Predictions of a model fitted to DFT for real and hypothetical materials (not first-principles results):

ML-r2SCAN run on MgBeSn2As4 (I-4) finished: electron polaron mass = 0.105 m_e